F-43m ZnTe(110) on P21/m HfSe3(001), fit 2 by ML-r2SCAN+rVV10 with HSE06 band edges → valence-band edge of ZnTe above that of HfSe<sub>3</sub> 0.3 eV
Ta<sub>5</sub>Sn<sub>3</sub> (1 0 1) surface in No. 140 by ML-r²SCAN → hydrogen adsorption energy calculated with the r²SCAN functional -1.2 eV
1T-TaSe<sub>2</sub>/BiOBr monolayer contact by ML-r2SCAN+rVV10 with HSE06 band edges (remark: this method failed a lab check) → electron barrier height 0.2 eV
Cd<sub>4</sub>BeS<sub>5</sub> in No. 82, Ru<sub>Cd</sub> center by ML-r2SCAN with HSE06 band edges (remark: further charges may be stable) → ε(0/+) − E<sub>v</sub> 1.2 eV